Properties predicted by machine learning for known or invented materials (not first-principles results).

Q: What does ML-DFT (r2SCAN) give for tetragonal SrMg2AgGa [I4mm]?
A: The B0 is 44 GPa.

Q: What does ML-DFT (r2SCAN) give for monoclinic LaSm3Al4O12 [C2]?
A: The electron band mass is 1.0 m₀.

Task: estimate the ML-DFT (r2SCAN) result for trigonal BaCa2GeSe4 [P3m1].
Answer: ΔEf -1.8 eV/atom

Task: estimate the ML-DFT (r2SCAN) result for FrPO2 [Pbcm].
Answer: static dielectric constant ε0 7

Q: What does ML-r2SCAN+rVV10 with HSE06 band edges give for tetragonal NbP(001) deposited on monoclinic YTaO4(001) (remark: this method failed a lab check)?
A: The n-type Schottky barrier height is 1.4 eV.

Q: What does ML-hybrid DFT (HSE06) give for orthorhombic Sr3TeO6 [Pbca]?
A: The electronic contribution to the dielectric constant is 3.2.

Q: What does ML-DFT (r2SCAN) give for the (011) surface of Ga2HfO5 [Cmcm]?
A: The valence band maximum below the vacuum level is 7.1 eV.

Task: estimate the ML-DFT (r2SCAN) result for Na4Au2O [P4/nmm].
Answer: B0 38 GPa